All values below are estimates from a machine-learned model of what the named method would give, not calculations or measurements. Some random noise has been added.

Surrogate DFT-r2SCAN predicts the segregation energy (energy change on moving the dopant from inside the semiconductor to its most stable interface site) for Te substituting for Si sitting between the YGe (CrB type) film and the Si(110) surface (remark: an idealized interface) to be about -2.6 eV.
Result for the BeInV cluster in diamond-cubic Ge (Fd-3m), surrogate DFT-HSE06 level, total neutral-cluster binding energy: 1.9 eV.
Going by surrogate DFT-r2SCAN, the interface segregation energy (referenced to the dopant inside the semiconductor, negative if the best interface site attracts it) for the Sc interstitial in the interfacial region of Co/Si(001) (remark: an idealized interface) should be -3.2 eV.
The surrogate DFT-r2SCAN data give the segregation energy (dopant energy at the best interface site minus that inside the semiconductor) for the Cl_i defect at the junction of GdSi and SiGe(110) (remark: an idealized interface) as -5.9 eV.
Based on surrogate DFT-r2SCAN, the interfacial work of separation for delafossite-structured PdCoO₂(011̄2) coated with Pd(001), with an amount of H equivalent to 1.00 ML at the boundary (remark: not checked against measurements) is estimated at 1.1 J m-2.
The surrogate DFT-HSE06 value of the binding energy Eb for neutral pair from neutral constituents (positive if bound) for a S-on-O substitution paired with Cu in an interstitial position (S_O–Cu_i) in cubic scandium(III) oxide (Ia-3) is 0.3 eV.
For the binding energy of the complex for neutral defects (positive = bound) of the W-Cu pair (W_Hf–Cu_Si) in zircon-type HfSiO4, surrogate DFT-HSE06 yields 3.0 eV.
In the surrogate DFT-HSE06 description of P on the O site neighboring Fe on the Ce site in ceria (CeO2) (Fm-3m, cubic), the pair binding energy for neutral pair from neutral constituents (energy released on pairing) is 5.5 eV.
The short answer is that the surrogate DFT-HSE06 binding energy (positive if they attract) (between neutral defects) for a defect pair of H at the N position and an interstitial Co atom in c-boron nitride is about 7.36 eV.
Entry for an interstitial F atom trapped by a single SbV defect in diamond-cubic germanium: surrogate DFT-HSE06 incremental binding energy (separate cluster and interstitial minus the combined complex, all neutral) = 1.8 eV.
According to surrogate DFT-HSE06, the pairing energy (neutral pair from neutral constituents, > 0 is attractive) for the Bi_{N}-H_{i} associate in wurtzite aluminium nitride (P63mc, no. 186) equals about 0.49 eV.
If you need the E$_{b}$ (neutral defects, isolated defects minus complex) for the Ba–Cl complex (Ba$_{\mathrm{Si}}$–Cl$_{\mathrm{i}}$) in diamond cubic elemental silicon (No. 227), surrogate DFT-HSE06 gives about 1.8 eV.
Surrogate DFT-r2SCAN | substitutional Ga at the buried interface of a-Mg₀.₈Al₀.₂O₁.₁-covered Si(001) (remark: an idealized interface; a learned potential made the glass) | segregation energy (best interface site versus semiconductor bulk, negative values favour pile-up) | about 0.4 eV
According to surrogate DFT-r2SCAN, the interfacial dopant segregation energy for the ZrSi₂/Ge(111) heterointerface hosting the Cr interstitial (remark: an idealized interface) equals -3.2 eV.
Checked the surrogate DFT-HSE06 binding energy of the complex (isolated defects minus complex) for neutral pair from neutral constituents for the Cr_Si–Fe_i center in silicon and got about 2.7 eV.
